Machine-learning estimates for real and hypothetical materials.

When Ra2NbMoO6 (Fm-3m) is calculated with ML-r2SCAN+U, the distance to the next conduction band of its spin is 0.6 eV.
We ran ML-r2SCAN+U on cubic CdF₆Np (#225) and found that its distance to the next conduction band of its spin is 0.0 eV.
We ran ML-r2SCAN on monoclinic O₆Pr₂PuRb₃ (#12) and found that its distance to the next conduction band of its spin is 0.1 eV.
We ran ML-r2SCAN+U on triclinic Fe₂In₃O₂₄P₆Ti (#1) and found that its distance to the next conduction band of its spin is 0.0 eV.
When Tl2OsCl2F4 (C2/m) is calculated with ML-r2SCAN, the distance to the next conduction band of its spin is 0.0 eV.
We ran ML-r2SCAN+U+rVV10 on monoclinic F₆FeSi₂ (#15) and found that its distance to the next conduction band of its spin is 0.1 eV.
When monoclinic B₂Fe₃O₁₂Si₃ (#9) is calculated with ML-r2SCAN+U, the distance to the next conduction band of its spin is 0.0 eV.
When hexagonal Nd₄NiOPo₆ (#186) is calculated with ML-r2SCAN, the distance to the next conduction band of its spin is 0.0 eV.
When triclinic PuS₂Se₂Sr₂ (#1) is calculated with ML-r2SCAN, the distance to the next conduction band of its spin is 0.0 eV.
When tetragonal InMn₂SbSe₄ (#121) is calculated with ML-r2SCAN+rVV10, the distance to the next conduction band of its spin is 0.2 eV.
When rhombohedral CsMn₂Rb₅Se₇Sn (#160) is calculated with ML-r2SCAN+rVV10, the distance to the next conduction band of its spin is 0.3 eV.
We ran ML-r2SCAN+rVV10 on trigonal Gd₂O₂Te (#164) and found that its distance to the next conduction band of its spin is 0.5 eV.
When monoclinic Ca₂Re₃Te₈ (#12) is calculated with ML-r2SCAN, the distance to the next conduction band of its spin is 0.1 eV.
When hexagonal La₄MnOS₆ (#186) is calculated with ML-r2SCAN, the distance to the next conduction band of its spin is 0.0 eV.
When monoclinic CoGe₂O₁₀RuTe (#13) is calculated with ML-r2SCAN, the distance to the next conduction band of its spin is 0.0 eV.
We ran ML-r2SCAN+U+rVV10 on Cs2IrOCl5 (I4mm) and found that its distance to the next conduction band of its spin is 0.0 eV.